ordered SrZr0.6Hf0.4O3 in R3m, rhombohedral / ML-r²SCAN + SOC / hole-band spin splitting: 0.04 meV
Sn5Sb(AsO4)6 in R3 / ML-r²SCAN+U / predicted band gap with SOC: 0.68 eV